Estimates, from a fitted model

Columns: ML-estimated E_g [eV]; ML-estimated bulk modulus [GPa]; ML-estimated thermal conductivity κ [W/(m K)]; ML-estimated melting point [K]
Zn₃PS₆Ag: 2.86, 58, 1.04, 1220
RbBSe2 (R-3c): 2.77, 13.1, 1.33, 738
Mg₀.₆₅Mn₀.₃₅SiN₂ (Pna2₁): 4.15, 175, 9.8, 1881
Ti₀.₆Zr₀.₄O₂: 3.55, 170, 3.60, 2176
TbCsSe₄: 1.69, 33.4, 0.85, 1240
DyNaS₄: 2.38, 47.3, 1.61, 1155
MnInGeAgO₅: 2.36, 120, 2.71, 1441
Na0.7Rb0.3YbS2: 2.67, 51, 2.00, 1609
Bi2W3N15O15: 2.96, 25.0, 1.29, 640
Si₂P₂O₉: 8.47, 53, 6.4, 1205
Sn₃NaK₃S₈: 2.70, 19.7, 0.97, 904
La2Ge2S7: 2.71, 46.1, 1.13, 1320
SbLi₃Se₃: 2.03, 24.9, 0.92, 888
Al₀.₃₆In₀.₆₄P: 2.21, 77, 11.6, 1420
BaAs₄: 0.97, 27.2, 1.03, 1101
Sr₀.₉₄Ba₀.₀₆Se: 3.83, 46.2, 4.83, 2170
SiSe₂O₆ (P2₁/c): 5.73, 39.5, 4.63, 854
NaSbCu₂S₄: 1.57, 51, 1.71, 909
CsZn₀.₉₇Be₀.₀₃P: 1.58, 33.5, 2.05, 1173
GaAlZnS₄: 3.91, 54, 3.33, 1477
Ag₃NaRbS₄: 1.73, 31.3, 0.422, 882
Eu₀.₇Cu₂Cd₀.₃GeS₄: 2.21, 70, 1.21, 1262
MnS0.99O0.01: 3.20, 60, 5.00, 1773
Ta2V2Ni4Bi2O17: 2.12, 101, 1.94, 1530
Al₆GeTe₅: 1.73, 32.3, 2.66, 1189
Cr₂MnSe₄ (Fd3̄m): 1.21, 73, 3.09, 1502
Yb₅B₃Mo₂O₁₆: 2.51, 175, 3.66, 1968
CaZrS2.81O0.19: 2.23, 77, 1.51, 1614
AlNaI₄O₁₂: 4.39, 32.5, 1.12, 751
GaKS₂: 3.65, 31.5, 2.77, 1174
K₂NiBa₀.₀₆Cu₁.₉₄S₄: 0.97, 33.2, 1.17, 1016
Hf2TiS6: 1.16, 39.2, 4.09, 1499